Predictions of a model fitted to DFT

formula	space group	method	predicted energy gap [eV]
BiPtGaO6	P-31c	ML-HSE	0.18